Estimates from a network trained on simulations for possibly hypothetical materials (not calculations):

ML-r2SCAN+rVV10 and r2SCAN run on RbTbBaSe3 (C2/m) finished: absolute infrared intensity of the most intense band = 288 km/mol
ML-r2SCAN+U and HSE06 run on VMgGd2O6 (P-62m) finished: absolute infrared intensity of the most intense band = 1814 km/mol
ML-r2SCAN and HSE06 run on Gd3Zr3IrO13 (C2/c) finished: absolute infrared intensity of the most intense band = 2917 km/mol
ML-r²SCAN run on Ni4Cu2Cd9O14 (C2/m) finished: absolute infrared intensity of the most intense band = 3118 km/mol
ML-r2SCAN+rVV10 and r2SCAN run on MgBr2 (P-3m1) finished: absolute infrared intensity of the most intense band = 530 km/mol
ML-r2SCAN+rVV10 and r2SCAN run on Tl3ZrAs3Se11 (I4/m) finished: absolute infrared intensity of the most intense band = 1228 km/mol
ML-r2SCAN+rVV10 and r2SCAN run on Zr3Ra2S8 (C2/m) finished: absolute infrared intensity of the most intense band = 2025 km/mol
ML-r²SCAN run on TaMg2O4 (P3m1) finished: absolute infrared intensity of the most intense band = 1158 km/mol
ML-r2SCAN+U and HSE06 run on CrSi2O5 (C2/m) finished: absolute infrared intensity of the most intense band = 1313 km/mol
ML-r2SCAN+rVV10 and r2SCAN run on Mg4GaH12C12O8 (P21) finished: absolute infrared intensity of the most intense band = 1557 km/mol
ML-r²SCAN run on ScAuCa2O6 (Fm-3m) finished: absolute infrared intensity of the most intense band = 4333 km/mol
ML-r2SCAN+U and HSE06 run on InGe2Mo3O9 (P-4m2) finished: absolute infrared intensity of the most intense band = 3067 km/mol
ML-r²SCAN run on TbN3O9 (P21/c) finished: absolute infrared intensity of the most intense band = 1640 km/mol
ML-r2SCAN+rVV10 and r2SCAN run on W2HfO8 (P-3m1) finished: absolute infrared intensity of the most intense band = 7889 km/mol
ML-r2SCAN+rVV10 and r2SCAN run on CdH4P2O4 (C2/c) finished: absolute infrared intensity of the most intense band = 976 km/mol
ML-r²SCAN run on RuIr7Pr24O48 (R-3) finished: absolute infrared intensity of the most intense band = 5677 km/mol
ML-r²SCAN run on Ge2SeS (P-4m2) finished: absolute infrared intensity of the most intense band = 998 km/mol
ML-r²SCAN run on IrGd3O6 (R-3) finished: absolute infrared intensity of the most intense band = 1990 km/mol
ML-r²SCAN run on Zn2NCl (Pnma) finished: absolute infrared intensity of the most intense band = 367 km/mol
ML-r²SCAN run on TiAl4La4BaO15 (Cmmm) finished: absolute infrared intensity of the most intense band = 3686 km/mol
ML-r2SCAN and HSE06 run on Mg2Ru2O7 (Fd-3m) finished: absolute infrared intensity of the most intense band = 8626 km/mol
ML-r2SCAN and HSE06 run on Gd2Ge2Se7 (P41212) finished: absolute infrared intensity of the most intense band = 408 km/mol
ML-r²SCAN run on VMgAuO5 (P-42m) finished: absolute infrared intensity of the most intense band = 2712 km/mol
ML-r²SCAN run on Si3Sb4Se12 (I-43d) finished: absolute infrared intensity of the most intense band = 2620 km/mol
ML-r²SCAN run on GaCa6As5 (C2) finished: absolute infrared intensity of the most intense band = 658 km/mol
ML-r2SCAN+U run on Ra2FeNbO6 (Fm-3m) finished: absolute infrared intensity of the most intense band = 8492 km/mol
ML-r²SCAN run on Li2BeSiNiPb26S31 (P-1) finished: absolute infrared intensity of the most intense band = 2499 km/mol
ML-r²SCAN run on Be3Na12Si7GeS24 (Cc) finished: absolute infrared intensity of the most intense band = 1303 km/mol
ML-r²SCAN run on BiCsBrNF7 (P3m1) finished: absolute infrared intensity of the most intense band = 1004 km/mol
ML-r²SCAN run on CsC10 (Im-3) finished: absolute infrared intensity of the most intense band = 772 km/mol
ML-r2SCAN+U and HSE06 run on RbVO(PO4) (P212121) finished: absolute infrared intensity of the most intense band = 1052 km/mol
ML-r²SCAN run on Ag3Cu3P2S8 (P1) finished: absolute infrared intensity of the most intense band = 897 km/mol